Surrogate-model predictions

| formula | theory | remark | result |
|---|---|---|---|
| TaB(010)/Ti2GaN(10-10) | ML-predicted r²SCAN+rVV10 | - | work per unit area to separate the interface into two free surfaces 3.65 J/m2 |
| Sr2ZnN2(110)/MnTe(10-10) | ML-predicted r²SCAN+rVV10 | - | work per unit area to separate the interface into two free surfaces 0.55 J/m2 |
| PbTe(100)/GeAsSe(001) | ML-predicted r²SCAN+rVV10 | - | work per unit area to separate the interface into two free surfaces 0.29 J/m2 |
| LiGa(111)/Ni2Si(001) | ML-predicted r²SCAN+rVV10 | - | work per unit area to separate the interface into two free surfaces 2.16 J/m2 |
| TiAl(101) on WB(110) (α-MoB structure) | ML-predicted r²SCAN+rVV10 | this method has passed no lab check, and failed one on pairs that react | reversible work per unit area to separate the interface into two free surfaces 3.81 J/m2 |
| InBi(001)/PtTe2(0001) | ML-predicted r²SCAN+rVV10 | - | work per unit area to separate the interface into two free surfaces 0.38 J/m2 |
| Zr(0001)/wolframite-structured MgWO4(010) interface | ML-predicted r²SCAN+rVV10 | this method failed a lab check: a work of adhesion's change between two substrates | reversible work per unit area to separate the interface into two free surfaces 2.32 J/m2 |
| HfRu(110)/TaSi2(10-11) | ML-predicted r²SCAN+rVV10 | - | work per unit area to separate the interface into two free surfaces 4.19 J/m2 |
| Fd-3m ZnAl2S4(111) on I41/amd CaCrO4(100) | ML-predicted r²SCAN+rVV10 | - | work per unit area to separate the interface into two free surfaces 0.83 J/m2 |
| NbAu2(11-20)/CuAlS2(101) | ML-predicted r²SCAN+rVV10 | this method failed a lab check: work of separation | work per unit area to separate the interface into two free surfaces 1.59 J/m2 |
| YCo5(0001)/Ti2O3(01-12) | ML-predicted r²SCAN+rVV10 | - | work per unit area to separate the interface into two free surfaces 2.38 J/m2 |
| FeRh(110)/YPt3(110) | ML-predicted r²SCAN+rVV10 | - | work per unit area to separate the interface into two free surfaces 4.38 J/m2 |
| P42/mnm TaO2(100) on Fm-3m AcH2(111) | ML-predicted r²SCAN+rVV10 | - | work per unit area to separate the interface into two free surfaces 1.6 J/m2 |
| Fe4N(110)/RuSi(110) | ML-predicted r²SCAN+rVV10 | this method failed a lab check: work of separation | work per unit area to separate the interface into two free surfaces 4.18 J/m2 |
| MgPSe3(0001)/Ta2O5(100) | ML-predicted r²SCAN+rVV10 | - | work per unit area to separate the interface into two free surfaces 0.3 J/m2 |
| Sm(0001)/Cs2SnCl6(100) | ML-predicted r²SCAN+rVV10 | this method failed a lab check: work of separation | work per unit area to separate the interface into two free surfaces 0.42 J/m2 |
| Cu3Au(111)/ScB2(0001) | ML-predicted r²SCAN+rVV10 | - | work per unit area to separate the interface into two free surfaces 3.89 J/m2 |
| Sb(0001)/rutile-structured RuO2(110) interface | ML-predicted r²SCAN+rVV10 | this method has passed no lab check, and failed one on pairs that react | reversible work per unit area to separate the interface into two free surfaces 1.03 J/m2 |
| RbTbSe2(10-11)/Rb2Se(110) | ML-predicted r²SCAN+rVV10 | - | work per unit area to separate the interface into two free surfaces 0.38 J/m2 |
| Mo3B2(100)/PdHg(101) | ML-predicted r²SCAN+rVV10 | - | work per unit area to separate the interface into two free surfaces 3.03 J/m2 |
| LiGa(110)/Bi2O2Te(103) | ML-predicted r²SCAN+rVV10 | this method failed a lab check: work of separation | work per unit area to separate the interface into two free surfaces 1.16 J/m2 |
| Pd20Te7(11-20)/Ta2O5(110) | ML-predicted r²SCAN+rVV10 | this method failed a lab check: work of separation | work per unit area to separate the interface into two free surfaces 0.88 J/m2 |
| MoO3(100)/SrV2O6(001) | ML-predicted r²SCAN+rVV10 | - | work per unit area to separate the interface into two free surfaces 0.19 J/m2 |
| PbBr2(001)/SmSI(0001) | ML-predicted r²SCAN+rVV10 | - | work per unit area to separate the interface into two free surfaces 0.26 J/m2 |